# Surrogate-model predictions

SnOs2O6 [C2, No. 5] was studied in ML-r²SCAN, where its cohesive energy equals 5.32 eV/atom.